Zn2TiRh [P4/mmm, tetragonal]; ML-DFT-r2SCAN; ρλ product along the best axis: 11.7 ×10⁻¹⁶ Ω m²